Neural-network predictions for real and hypothetical materials:

ML-r2SCAN run on a-SiO2/(Ca,Sc)Ox/a-HfO2 (Ca:Sc = 75:25 in the interlayer) (remark: a learned potential made the glass; this method failed a lab check; the HfO2 is largely crystalline) finished: threshold voltage shift ΔVth = -0.694 V
ML-r2SCAN run on hexagonal SrAl15Zn14Ni (P-6m2) finished: bare plasma frequency ωpl = 4.91 eV
ML-r2SCAN run on monoclinic Cu2CdTiS4 (Pc), (010) facet finished: surface energy γ = 0.37 J/m²
an ML model of a dielectric-dependent hybrid+SOC run on NaSbO3/KTaO3 interface (substrate: SrTiO3(001)) (remark: this method failed a lab check) finished: conduction band discontinuity ΔEc (positive if higher in the second layer) = 1.04 eV
ML-r2SCAN run on Na2TiSi3O9 (R3) finished: optical dielectric constant calculated with r2SCAN = 2.88
ML-r2SCAN+rVV10 run on Cs(110) [Im-3m]/Cu2O(110) [Pn-3m] interface (remark: this method failed a lab check) finished: interface separation energy = 1.21 J/m²
an ML model of the study of a defect (r2SCAN, against HSE06's band edges) run on RbKTeO4 (Ama2), interstitial Au (remark: further charges may be stable) finished: mid-gap defect formation energy in the most favourable chemical-potential limit = 1.64 eV
ML-r2SCAN run on Ti in Mo at 600 K finished: grain boundary segregation free energy = -0.10 eV
ML-HSE06 run on FrAuH3 (I4/mmm), (112) surface, from the bulk band edges finished: valence band maximum below the vacuum level = 5.24 eV
ML-r2SCAN run on Ga3Zr deposited on SiO2 (remark: a learned potential made the glass) finished: work of separation W_sep without relaxation = 0.25 J/m²
ML-r2SCAN run on tetragonal InOs2Si2 (I4/mmm), (001) facet finished: electron work function = 3.85 eV
ML-r2SCAN run on monoclinic ScTaNb4S18 (Pm), (001) facet finished: surface energy γ = 0.09 J/m²
ML-HSE06+SOC run on Zn0.4375Cd0.5625Se/In0.875Ga0.125As on In0.1875Ga0.8125Sb(001) (remark: this method failed a lab check) finished: valence band discontinuity ΔEv (positive if higher in the first layer) = -0.69 eV
ML-r2SCAN run on rhombohedral ZnGe(SO4)3 (R3c) (remark: without LO-TO splitting) finished: highest-frequency Γ mode without LO–TO splitting = 1362 cm^-1
ML-r2SCAN run on Sc8MnGa2 (Immm) finished: predicted band gap = 0.00 eV
ML-r2SCAN run on monoclinic Y2O2(CO3) (C2/c), temp. 300 K finished: κ_lat without phonon-isotope scattering = 3.4 W/(m K)
ML-HSE06 run on DyTiNbO6 (Pna21) (remark: without LO-TO splitting) finished: highest-frequency Γ mode without LO–TO splitting = 866 cm^-1
ML-r2SCAN run on monoclinic YNa3Sb2S8 (C2/c) finished: high-frequency dielectric constant ε∞ = 4.77
ML-r2SCAN run on W5Si3 on top of AlGaN2(000-1) finished: specific interface energy γi = 1.89 J/m²
ML-r2SCAN+U run on monoclinic Tl3MoClF5 (Cm) finished: elastic shear modulus = 7.9 GPa
ML-HSE06 run on tetragonal Li6CaTe4 (P42/nmc), (101) facet, from the bulk band edges finished: valence band maximum below the vacuum level = 4.99 eV
ML-HSE06+SOC run on Ga0.75In0.25Sb/In0.4375Al0.5625As0.125Sb0.875 interface (substrate: InAs(110)) (remark: this method failed a lab check) finished: valence band discontinuity ΔEv (positive if higher in the first layer) = 0.28 eV
ML-r2SCAN run on Rb4CaZn3F12 (Im-3m) finished: formation energy per atom = -3.07 eV atom⁻¹
ML-r2SCAN run on Cr3Mo deposited on HfO2 (remark: a learned potential made the glass; this method failed a lab check) finished: effective workfunction Φ_eff = 3.89 eV
ML-r2SCAN+rVV10 with HSE06 band edges run on Au(111) [Fm-3m]/AlN(11-20) [P63mc] contact (remark: this method failed a lab check) finished: n-type Schottky barrier = 3.14 eV
ML-r2SCAN+rVV10 with HSE06 band edges run on Fm-3m TiN(100) on P42/nmc HfO2(001), fit 2 (remark: this method failed a lab check) finished: n-type Schottky barrier = 1.20 eV
ML-r2SCAN run on tetragonal BeGa2SiAs4 (I-4), (112) facet finished: surface energy γ = 0.93 J/m²
ML-r2SCAN run on monoclinic Sc5Ti3N8 (C2/m) finished: incompressibility = 241 GPa
ML-r2SCAN+rVV10 run on orthorhombic CsMgSbTe3 (Cmc21) (remark: without LO-TO splitting) finished: highest-frequency Γ mode without LO–TO splitting = 277 cm^-1
ML-r2SCAN+rVV10 run on Te57Se29In14 glass (remark: a learned potential made the glass) finished: Young modulus = 21.7 GPa
ML-HSE06 run on rhombohedral TaMo2Se4S2 (R3m) finished: predicted band gap = 0.00 eV
ML-r2SCAN run on monoclinic ZnP2 (C2/c) finished: r2SCAN-BTE orientationally averaged lattice thermal conductivity at room temperature in the isotopically pure limit = 20.5 W/(m K)